Machine-learning estimates for real and hypothetical materials

ML-r²SCAN run on Sc6SnTe5 (C2/m) finished: bulk resistivity at room temperature = 36.7 μΩ cm
ML-GGA-PBEsol run on Ir2Hf (No. 194) finished: bulk resistivity at room temperature = 88 μΩ cm
ML-r²SCAN run on SbTe4 (P4/mcc) finished: bulk resistivity at room temperature = 57 μΩ cm
ML-r²SCAN run on ScAg3 (No. 44) finished: bulk resistivity at room temperature = 15.4 μΩ cm
ML-r²SCAN run on Pt4Pd5V4 (No. 44) finished: bulk resistivity at room temperature = 58 μΩ cm
ML-r²SCAN run on Zr3TaMnCu3 (P4/nmm) finished: bulk resistivity at room temperature = 43.1 μΩ cm
ML-r²SCAN run on Hf5TiN6 (C2/m) finished: bulk resistivity at room temperature = 21.2 μΩ cm
ML-r²SCAN run on Sc4AsTe3 (I4/mmm) finished: bulk resistivity at room temperature = 46.3 μΩ cm
ML-GGA-PBEsol run on Ga3FeSi5Ir4Pt3 (No. 25) finished: bulk resistivity at room temperature = 33.4 μΩ cm
ML-GGA-PBEsol run on In2B (No. 164) finished: bulk resistivity at room temperature = 8.8 μΩ cm
ML-PBEsol + spin-orbit coupling run on LaTiRh (P4/nmm) finished: bulk resistivity at room temperature = 61 μΩ cm
ML-r²SCAN run on Y4Cu4SiPd8 (No. 12) finished: bulk resistivity at room temperature = 24.1 μΩ cm